Estimates, from a fitted model

For each compound: ML-estimated θ_D [K]; ML-estimated total thermal conductivity [W m⁻¹ K⁻¹]; ML-estimated coefficient of linear thermal expansion [10⁻⁶/K]; ML-estimated enthalpy of formation ΔH_f [eV per atom]
barium thallium selenide Ba3Tl2Se4 | 157 0.81 16.8 -1.6
BaPt2Sb2 (P21/m) | 181 13.1 14.4 -0.9
SrAl0.56GeN0.44 | 315 2.00 13.9 -0.69
V2SnSe4 | 237 1.53 12.9 -0.73
OsF4 (Cmmm) | 224 3.39 18.0 -1.7
CoIn2Pd4Te2 | 179 10.9 15.5 -0.44
magnesium palladium antimonide Mg4Pd7Sb6 | 225 28.2 16.7 -0.62
tantalum vanadium germanide Ta2V3.55Ge0.45 | 357 10.0 7.9 -0.19